Surrogate-model predictions for possibly hypothetical materials

We ran ML-r²SCAN with HSE06 band edges on the F_O defect in perovskite calcium stannate (remark: further charges may be stable) and found that its (1+/0) donor level above the valence band is 4.15 eV.
We ran ML-r²SCAN on the Al_C defect in tin carbide (F-43m, #216) (remark: further charges may be stable) and found that its (1+/0) donor level above the valence band is 0.71 eV.
We ran ML-DD-RSH-CAM on the As_Sn defect in Ba2Sn3O8 (barium tin oxide) (C2/m, #12) (remark: further charges may be stable) and found that its (1+/0) donor level above the valence band is 5.02 eV.
When the I_O defect in topaz-type Al2GeO4F2 is calculated with ML-HSE (remark: further charges may be stable), the (1+/0) donor level above the valence band is 4.67 eV.